Surrogate-model predictions

| Crystal | Theory | Remark | Work of separation [J/m²] |
|---|---|---|---|
| ScGe(010) [Cmcm] on top of In2Ge2O7(110) [C2/m] | ML-r²SCAN+rVV10 | this method failed a lab check: work of separation | 2.26 |
| Ta(111) [Im-3m] on top of Zr2Ni(110) [I4/mcm] | ML-r²SCAN+rVV10 | - | 4 |
| YAg(100) [Pm-3m] on top of ScB2(11-20) [P6/mmm] | ML-r²SCAN+rVV10 | - | 3.33 |
| AlAs(110) [F-43m] on top of Rb2PtC2(10-10) [P-3m1] | ML-r²SCAN+rVV10 | - | 0.32 |
| film of Cu(111) on Ti-ended Ti5Si3(0001) (Mn5Si3 type) | ML-r²SCAN+rVV10 | this method has passed no lab check, and failed one on pairs that react | 2.93 |
| LuRh2(100) [Fd-3m] on top of RbNdO2(0001) [R-3m] | ML-r²SCAN+rVV10 | this method failed a lab check: work of separation | 0.71 |
| Ce(111) on CoSi(001) (FeSi structure) | ML-r²SCAN+rVV10 | this method has passed no lab check, and failed one on pairs that react | 3.35 |
| Im-3m V(100) on I4mm Pb2ZrTiO6(110) [perovskite (100)] | ML-r²SCAN+rVV10 | this method failed a lab check: work of separation | 3.13 |
| LaTe(100) [Fm-3m] on top of Cu2CdGeTe4(001) [I-42m] | ML-r²SCAN+rVV10 | this method failed a lab check: work of separation | 1.23 |
| MgCN2(01-12) [R-3m] on top of SrO2(001) [I4/mmm] | ML-r²SCAN+rVV10 | - | 0.4 |
| film of La(111) on LiYF4(101) (scheelite type) | ML-r²SCAN+rVV10 | this method failed a lab check: a work of adhesion's change between two substrates | 0.68 |
| P31c Si3N4(10-10) on Pnma CaTiO3(100) | ML-r²SCAN+rVV10 | - | 2.67 |
| Ru5Si3(010) [Pbam] on top of YSi2(10-11) [P6/mmm] | ML-r²SCAN+rVV10 | - | 3.61 |
| CaCO3(10-14) [R-3c] on top of Mg2Sn(111) [Fm-3m] | ML-r²SCAN+rVV10 | - | 0.93 |
| Pd3Te2(010) [Cmcm] on top of Zn3P2(100) [P42/nmc] | ML-r²SCAN+rVV10 | this method failed a lab check: work of separation | 1.48 |
| NbP(101) [I41md] on top of Ta2C(10-10) [P-3m1] | ML-r²SCAN+rVV10 | - | 4.97 |
| BaAg2(112) [Imma] on top of V3B2(100) [P4/mbm] | ML-r²SCAN+rVV10 | - | 2.39 |
| LaSn3(110) [Pm-3m] on top of Hf5Ge3(10-10) [P63/mcm] | ML-r²SCAN+rVV10 | - | 2.54 |
| RuO2(110) [P42/mnm] on top of MgPd(110) [Pm-3m] | ML-r²SCAN+rVV10 | - | 2.48 |
| TaB2(10-12) [P6/mmm] on top of Sb2Te(0001) [P-3m1] | ML-r²SCAN+rVV10 | - | 1.54 |
| Cmcm ZrSi2(021) on Fm-3m Xe(100) | ML-r²SCAN+rVV10 | this method failed a lab check: work of separation | 0.18 |
| RuS2(100) [Pa-3] on top of Cs2Se3(010) [Cmc21] | ML-r²SCAN+rVV10 | - | 0.56 |
| MoSi2(001) [I4/mmm] on top of BeAl2O4(010) [Pnma] | ML-r²SCAN+rVV10 | this method failed a lab check: work of separation | 1.63 |
| Ta2N(0001) [P-31m] on top of HgCdTe2(001) [P-4m2] [zincblende (100)] | ML-r²SCAN+rVV10 | this method failed a lab check: work of separation | 2.34 |
| TiC(100) [Fm-3m] on top of ErMg(110) [Pm-3m] | ML-r²SCAN+rVV10 | - | 2.63 |
| P6422 TaSi2(10-11) on P63/mmc Tm(0001) | ML-r²SCAN+rVV10 | - | 3.47 |
| BaTiO3(100) [P4mm] on top of Si(110) [Fd-3m] | ML-r²SCAN+rVV10 | - | 1.74 |
| Mo(110) [Im-3m] on top of NbBO4(110) [I41/amd] | ML-r²SCAN+rVV10 | this method failed a lab check: work of separation | 2.49 |
| Pd(001) on LiYF4(112) (scheelite structure) | ML-r²SCAN+rVV10 | this method failed a lab check: a work of adhesion's change between two substrates | 0.54 |
| P4/mmm NbRu(101) on Cmcm TaB(001) | ML-r²SCAN+rVV10 | - | 4.97 |
| Ag(001) on GeO2(110) (rutile structure) | ML-r²SCAN+rVV10 | this method failed a lab check: a work of adhesion's change between two substrates | 1.09 |
| LuS(100) [Fm-3m] on top of AlGaN2(010) [Pmc21] [wurtzite (10-10)] | ML-r²SCAN+rVV10 | this method failed a lab check: work of separation | 1.73 |